Every entry in this file is a machine-learned estimate of what the listed functional would return, not a calculated or measured result. Some random noise has been added.

System: a vacancy of Ge next to Fe on Ge's site in diamond-cubic Ge (Fd-3m); functional: ML-HSE06; binding energy (positive if they attract) (between neutral defects): 0.9 eV.
For the vacancy-centred P3GaV cluster in diamond cubic Si (Fd-3m), we find the ML-HSE06 full dissociation energy (cost of separating the cluster into a vacancy and individual dopants, all neutral) to be 6.3 eV.
This section concerns the vacancy-centred TeV cluster in diamond cubic Si (Fd-3m) with S at an interstitial site attached, whose capture energy (drop in energy on adding one neutral interstitial to the neutral cluster) in ML-HSE06 is about 5.0 eV.
[ML-HSE06] The binding energy (positive if they attract) (between neutral defects) for Sn on Ge's site next to interstitial Ti in diamond-cubic Ge (Fd-3m) is about 0.65 eV.
This section concerns the magnesium–oxygen complex (Mg_Si–O_Si) in Si, whose pair binding energy for neutral defects (energy cost of separating the pair) in ML-HSE06 is 2.80 eV.
For a cluster of three As and one N substituted next to a vacancy in α-Ge (remark: all defects neutral), ML-HSE06 gives the total binding energy as about 6.47 eV.
Question: For N at an interstitial site added to the vacancy-centred SnV cluster in Ge (germanium), what is the interstitial binding energy (relative to the existing neutral cluster and a distant neutral interstitial, positive if bound) in ML-HSE06? Answer: about 2.9 eV.
For diamond-cubic Ge (Fd-3m) containing a single Ta interstitial attached to a dopant-vacancy complex of composition P3V (remark: all defects neutral), the incremental interstitial binding energy at the ML-HSE06 level of theory is 3.57 eV.
For W at an interstitial site bound to a vacancy decorated with four P on adjacent substitutional sites in Ge (remark: all defects neutral), the incremental interstitial binding energy expected from ML-HSE06 is 2.9 eV.
If ML-HSE06 is used for a calcium–sodium defect pair (Ca(Si)–Na(Ge)) in zinc-blende SiGe (ordered alloy phase), the resulting pair binding energy (neutral defects, positive = bound) is about 2.9 eV.
